Estimated by a model fitted to DFT

{"formula": "o-HfO2", "sg": "Pca21", "case": "complex of the Lu-on-Hf substitution and one N atom in place of a host O atom at nearest-neighbour separation", "xc": "ML-estimated HSE06", "binding energy when E_F lies at the conduction band's bottom [eV]": -0.39}